Estimates for ideal, clean interfaces

P-62m Pd2Si(11-21) on Pm-3m ZrIr3(111) / ML-predicted r²SCAN+rVV10 / work of separation per unit area: 4.14 J m-2
film of Rh(001) on molybdenum disilicide-type WSi2(101) / ML-predicted r²SCAN+rVV10 (remark: this method has passed no lab check, and failed one on pairs that react) / interface separation energy: 5.03 J m-2
film of Zr5Si3(10-10) (P63/mcm) on Au(111) (Fm-3m) / ML-predicted r²SCAN+rVV10 / work of separation per unit area: 3.76 J m-2
P42/mnm CrO2(100) on Pnma TiB(001) / ML-predicted r²SCAN+rVV10 / work of separation per unit area: 4.17 J m-2
film of Pd(100) (Fm-3m) on ScB2(10-11) (P6/mmm) / ML-predicted r²SCAN+rVV10 / work of separation per unit area: 4.01 J m-2
film of Pt2Si3(0001) (P63/mmc) on Ba2NF(01-12) (R-3m) / ML-predicted r²SCAN+rVV10 (remark: this method failed a lab check: work of separation) / work of separation per unit area: 0.91 J m-2
V(110) on YB2(10−11) (aluminium diboride structure) / ML-predicted r²SCAN+rVV10 (remark: this method has passed no lab check, and failed one on pairs that react) / interface separation energy: 3.74 J m-2
film of CuAl2(110) (I4/mcm) on Co(0001) (P63/mmc) / ML-predicted r²SCAN+rVV10 / work of separation per unit area: 3.69 J m-2